Rough figures, taken from calculations and perturbed at random

{"formula": "bulk 2H-WS2", "case": "H atom at an interstitial site [+1]", "xc": "approximate HSE06", "hopping barrier for long-range diffusion (within the (0 0 1) plane) [eV]": 0.04}
{"formula": "AlAs", "sg": "F-43m", "case": "Zr_i^+1, zinc-blende, unpaired electrons: 3", "xc": "approximate r2SCAN", "remark": "If the spin changes on the way, to 1 unpaired electrons, the barrier in r2SCAN could be as low as 1.82 eV", "migration barrier (in all three dimensions) [eV]": 2.16}
{"formula": "CaF2", "sg": "Fm-3m", "case": "Cl migration by the interstitial mechanism, fluorite-type, charge -1", "xc": "approximate HSE06", "remark": "In r2SCAN a form with the displaced host atom further from the guest, or the host further rearranged, lies up to 0.5 eV below the lowest compact form; The lowest form's or the saddle's largest moves, in the smaller cell and then in HSE06, add up to over 0.8 Å, so HSE06's value is less sure", "migration barrier (in all three dimensions) [eV]": 0.18}
{"formula": "HfO2", "sg": "P21/c", "case": "+2 state of Mo on interstitial sites, monoclinic, unpaired electrons: 2", "xc": "approximate r2SCAN", "activation energy for migration (along [1 0 1]) [eV]": 2.78}
{"formula": "wurtzite AlN", "case": "mobile interstitial Ru [+2]", "xc": "approximate HSE06", "migration enthalpy (within the (0 0 1) plane) [eV]": 3.39}